1. GdMg₂TlAgF₁₁ (space group P1, triclinic): ML-DFT-r2SCAN electron effective mass 0.8 m_0
2. CsRbGa2Cl8 (space group R-3): ML-r²SCAN+rVV10 electron effective mass 0.6 m_0
3. tetragonal TmAgTe₂: ML-r²SCAN+rVV10 electron effective mass 0.5 m_0
4. Ba₄Sb₂O₉ (space group P6₃/mmc, hexagonal): ML-DFT-r2SCAN electron effective mass 0.5 m_0
5. Ba₂CuAsO (space group P2₁/m, monoclinic): ML-r²SCAN+rVV10 electron effective mass 0.7 m_0
6. Ca2CoTaO6 (space group P21/c): ML-r²SCAN+U electron effective mass 0.8 m_0
7. CdInVF₆ (space group C2, monoclinic): ML-r²SCAN+U electron effective mass 29 m_0
8. Na(H2SeO3)(HSeO3) (space group P21/c): ML-r²SCAN+rVV10 electron effective mass 2.5 m_0
9. ZrIn₂AgF₁₂ (space group C2/m, monoclinic): ML-DFT-r2SCAN electron effective mass 10 m_0
10. SrNiBr₄ (space group Pbcn, orthorhombic): ML-r²SCAN+rVV10 electron effective mass 13 m_0
11. Ba₂SrMoN₄ (space group P6̄m2, hexagonal): ML-DFT-r2SCAN electron effective mass 0.9 m_0
12. Zn(NH₃)₂Br₂ (space group C2/m, monoclinic): ML-r²SCAN+rVV10 electron effective mass 0.4 m_0
13. PdZrF₈ (space group P1̄, triclinic): ML-r²SCAN+rVV10 electron effective mass 4 m_0
14. ordered SrSn₀.₅Ge₀.₅Te₂ (space group P2₁, monoclinic): ML-r²SCAN+rVV10 electron effective mass 0.3 m_0
15. CdGa2Te4 (space group P-421m): ML-DFT-r2SCAN electron effective mass 0.21 m_0
16. In₁₈H₃₄B₂FeN₂ (space group P1̄, triclinic): ML-r²SCAN+rVV10 electron effective mass 0.7 m_0
17. Tl6MnBr8 (space group Fm-3m): ML-r²SCAN+rVV10 electron effective mass 0.4 m_0
18. Ag₅CrS₄ (space group Cmc2₁, orthorhombic): ML-DFT-r2SCAN electron effective mass 0.9 m_0
19. YCe(CoO₃)₂ (space group C2/c, monoclinic): ML-r²SCAN+U electron effective mass 16 m_0
20. Th₄H₆CoO₁₄ (space group P1̄, triclinic): ML-r²SCAN+rVV10 electron effective mass 22 m_0
21. CsH₂F₃ (space group C2/c, monoclinic): ML-DFT-r2SCAN electron effective mass 0.5 m_0
22. BaTeSe₃S (space group Pnma, orthorhombic): ML-r²SCAN+rVV10 electron effective mass 0.5 m_0
23. LiAg₃Br₄ (space group I4̄2m, tetragonal): ML-r²SCAN+rVV10 electron effective mass 0.3 m_0
24. Rb₂TeI₄Br₂ (space group C2/m, monoclinic): ML-r²SCAN+rVV10 electron effective mass 0.4 m_0